Machine-learning estimates, not calculations

[estimated r2SCAN] litharge-type SnO, +2 state of Mn in interstitial configuration: long-range migration barrier = 0.62 eV
[estimated r2SCAN] ZnTe, O on Te moving with a neighbouring V_Te, q = +2, zinc-blende: energy barrier for diffusion (excluding formation) = 1.42 eV
[surrogate r2SCAN] SiC (F-43m), Ni_Si–V_Si complex [+1], 3C: migration barrier = 4.86 eV
[surrogate HSE06] zinc-blende GaAs, mobile interstitial Pd, q = +1: migration energy = 0.24 eV
[estimated r2SCAN] Al2O3 (C2/m), N interstitial carrying total charge +1, θ-phase: migration barrier = 1.54 eV
[ML-predicted r2SCAN] YOF (R-3m), interstitial La diffusion, rhombohedral, charge +3: migration barrier = 2.64 eV
[estimated HSE06] Si (Fd-3m), interstitial Nb in the +2 charge state, diamond-cubic: energy barrier for diffusion (excluding formation) = 2.09 eV
[ML-predicted r2SCAN] CdTe, diffusing W interstitials with charge +2, zinc-blende: migration energy = 0.99 eV
[ML-predicted r2SCAN] WSe2 (P63/mmc), Ta interstitial, q = 0, bulk 2H: long-range migration barrier = 1.71 eV
[ML-estimated r2SCAN] rhombohedral LiTaO3, interstitial Se atom carrying total charge +2: long-range migration barrier = 1.62 eV